HfO2 [Pnma], (100) surface by ML-r2SCAN+U → ionisation energy 7.4 eV
GeHLiO16W4Zn3 (130) surface [P21, No. 4] by ML-r2SCAN+D4 → ionisation energy 6.4 eV
In5GaS6 [P21/m], (111) surface by ML-DFT-r2SCAN → ionisation energy 5.5 eV
Ag3K3P2 (0001) surface [R-3m, No. 166] by ML-r2SCAN+rVV10 → ionisation energy 2.6 eV
K3S6Sc2Tl (010) surface [C2/c, No. 15] by ML-DFT-r2SCAN → ionisation energy 4.8 eV
ordered Ca3Sn0.4Ge0.6O (11-20) surface [R3m, No. 160] by ML-DFT-r2SCAN → ionisation energy 2.2 eV
FeCrO3 [C2/c], (11-1) surface by ML-r2SCAN+U → ionisation energy 5.6 eV
HKMoO4 (210) surface [P212121, No. 19] by ML-DFT-r2SCAN → ionisation energy 7.4 eV
BaCoO6Se2 (011) surface [P21/c, No. 14] by ML-r2SCAN+rVV10 → ionisation energy 5.1 eV
O3SnTi (010) surface [Cmc21, No. 36] by ML-r2SCAN+rVV10 → ionisation energy 5.5 eV
AgInSe4Si (100) surface [I-4, No. 82] by ML-DFT-r2SCAN → ionisation energy 6.1 eV
C2MnN4Zn (0001) surface [P-3m1, No. 164] by ML-DFT-PBEsol → ionisation energy 4.8 eV
LiLuAl4C4 [P-3m1], (0001) surface by ML-DFT-r2SCAN → ionisation energy 2.5 eV
Ca2MoO6Zn (121) surface [I4/m, No. 87] by ML-r2SCAN+rVV10 → ionisation energy 6.3 eV
Cu3Sb4Sc3 (310) surface [I-43d, No. 220] by ML-DFT-r2SCAN → ionisation energy 4.4 eV
Bi2O6Se (001) surface [C2/m, No. 12] by ML-r2SCAN+rVV10 → ionisation energy 6.3 eV
Fr4Sc3SbBr2O11 [C2/m], (11-1) surface by ML-r2SCAN+rVV10 → ionisation energy 4.3 eV
CdGeP2 (cadmium germanium phosphide) [Pna21, No. 33], (110) face by ML-DFT-r2SCAN → ionisation energy 5.3 eV
Fr2NaBiI6 [Fm-3m], (331) surface by ML-r2SCAN+rVV10 → ionisation energy 6.0 eV
LiSrBS3 [Pnma], (010) surface by ML-r2SCAN+rVV10 → ionisation energy 5.6 eV
Ca5PoTe4 (110) surface [I4/m, No. 87] by ML-r2SCAN+rVV10 → ionisation energy 4.5 eV
Hg2As3P [Pc], (100) surface by ML-DFT-r2SCAN → ionisation energy 4.8 eV
Ni(TlF4)F [Pnma], (101) surface by ML-r2SCAN+U+rVV10 → ionisation energy 8.6 eV
MoN4Si2 (0001) surface [P63/mmc, No. 194] by ML-r2SCAN+rVV10 → ionisation energy 5.4 eV